Machine-learning estimates for possibly hypothetical materials (not simulated directly)

Within ML-r²SCAN+rVV10, R3m InSe(0001) on Pm-3m YZn(111) (remark: this method failed a lab check) is found to have an ideal work of separation of 2.35 J m⁻².
Within ML-r²SCAN+rVV10, R-3m NaErS2(0001) on Pna21 MgGeN2(100) (remark: this method failed a lab check) is found to have an ideal work of separation of 0.55 J m⁻².
a film of thallium fluoroberyllate (001) on NbBO4(110) was studied in ML-r²SCAN+rVV10 (remark: this method failed a lab check), where its ideal work of separation equals 0.55 J m⁻².
a film of Ta6S(10-1) on calcium sulfide (100) was studied in ML-r²SCAN+rVV10 (remark: this method failed a lab check), where its ideal work of separation equals 1.32 J m⁻².
a film of niobium carbide (100) on ScAlCO(11-20) was studied in ML-r²SCAN+rVV10 (remark: this method failed a lab check), where its ideal work of separation equals 1.64 J m⁻².
Fm-3m LaS(100) on P41212 SiO2(100) was studied in ML-r²SCAN+rVV10 (remark: this method failed a lab check), where its ideal work of separation equals 2.35 J m⁻².
Cmcm Pd3Te2(010) on R-3m TlSbTe2(10-14) was studied in ML-r²SCAN+rVV10 (remark: this method failed a lab check), where its ideal work of separation equals 1.06 J m⁻².
P63/mmc CuAlO2(10-10) on Pm-3m MgPd(100), fit 3 was studied in ML-r²SCAN+rVV10 (remark: this method failed a lab check), where its ideal work of separation equals 1.32 J m⁻².
Within ML-r²SCAN+rVV10, Pm-3m CsCl(110) on C2/m AlWO4(20-1) (remark: this method failed a lab check) is found to have an ideal work of separation of 0.32 J m⁻².
Within ML-r²SCAN+rVV10, a film of yttrium antimonide (100) on Ni3Ge(110), fit 3 (remark: this method failed a lab check) is found to have an ideal work of separation of 2.62 J m⁻².
Fm-3m ErSb(100) on P4/nmm Bi2OS2(001) was studied in ML-r²SCAN+rVV10 (remark: this method failed a lab check), where its ideal work of separation equals 0.69 J m⁻².
a film of hafnium nitride (100) on Hf5Ge3(0001) was studied in ML-r²SCAN+rVV10 (remark: this method failed a lab check), where its ideal work of separation equals 2.84 J m⁻².
a film of Ta2AlC(0001) on hexagonal zinc sulfide (0001)A [4H polytype] was studied in ML-r²SCAN+rVV10 (remark: this method failed a lab check), where its ideal work of separation equals 2.87 J m⁻².
Pnnm FeAs2(010) on I41/amd TiO2(101) was studied in ML-r²SCAN+rVV10 (remark: this method failed a lab check), where its ideal work of separation equals 0.45 J m⁻².
Within ML-r²SCAN+rVV10, a film of 4H silicon carbide (0001)A on barium magnesium fluoride (010) (remark: this method failed a lab check) is found to have an ideal work of separation of 1.00 J m⁻².
Within ML-r²SCAN+rVV10, Pnma Pd3B(010) on C2/m CuNbO3(110) (remark: this method failed a lab check) is found to have an ideal work of separation of 1.35 J m⁻².
Within ML-r²SCAN+rVV10, a film of tantalum disilicide (10-11) on lutetium nitride (100) (remark: this method failed a lab check) is found to have an ideal work of separation of 1.91 J m⁻².
Within ML-r²SCAN+rVV10, Pm-3m ScPd3(100) on P-31m SrSb2O6(10-12) (remark: this method failed a lab check) is found to have an ideal work of separation of 2.47 J m⁻².
Within ML-r²SCAN+rVV10, a film of Ba3P2O8(0001) on tantalum disilicide (0001) (remark: this method failed a lab check) is found to have an ideal work of separation of 0.75 J m⁻².
Within ML-r²SCAN+rVV10, a film of PtSb(10-11) on VIr3(110) (remark: this method failed a lab check) is found to have an ideal work of separation of 3.92 J m⁻².
a film of ZnPtF6(01-12) on SrMg2N2(0001) was studied in ML-r²SCAN+rVV10 (remark: this method failed a lab check), where its ideal work of separation equals 1.51 J m⁻².
a film of barium oxide (100) on praseodymium nitride (100) was studied in ML-r²SCAN+rVV10 (remark: this method failed a lab check), where its ideal work of separation equals 0.69 J m⁻².
Within ML-r²SCAN+rVV10, a film of scandium trialuminide (100) on tin disulfide (0001) (remark: this method failed a lab check) is found to have an ideal work of separation of 2.38 J m⁻².
Within ML-r²SCAN+rVV10, a film of TbHg(100) on chromium aluminum carbide (0001) (remark: this method failed a lab check) is found to have an ideal work of separation of 3.58 J m⁻².
Within ML-r²SCAN+rVV10, a film of Cu3Au(100) on lutetium nitride (100) (remark: this method failed a lab check) is found to have an ideal work of separation of 1.93 J m⁻².
Within ML-r²SCAN+rVV10, a film of titanium dioxide (112) [I41/amd] on hexagonal molybdenum ditelluride (0001) (remark: this method failed a lab check) is found to have an ideal work of separation of 0.32 J m⁻².
Fm-3m Pt(111) on F-43m BN(110) was studied in ML-r²SCAN+rVV10 (remark: this method failed a lab check), where its ideal work of separation equals 1.81 J m⁻².
P-6m2 WN(10-12) on Pm-3n Nb3Au(110) was studied in ML-r²SCAN+rVV10 (remark: this method failed a lab check), where its ideal work of separation equals 5.60 J m⁻².
Within ML-r²SCAN+rVV10, a film of Sb2TeSe2(0001) on molybdenum mononitride (10-10), fit 3 (remark: this method failed a lab check) is found to have an ideal work of separation of 0.92 J m⁻².
Within ML-r²SCAN+rVV10, a film of arsenic telluride (100) on Ba2BiSbO6(01-12) (remark: this method failed a lab check) is found to have an ideal work of separation of 0.30 J m⁻².
a film of scandium monosulfide (100) on SmRh(111) was studied in ML-r²SCAN+rVV10 (remark: this method failed a lab check), where its ideal work of separation equals 2.08 J m⁻².
a film of Ti2AlN(0001) on niobium pentoxide (001) was studied in ML-r²SCAN+rVV10 (remark: this method failed a lab check), where its ideal work of separation equals 3.94 J m⁻².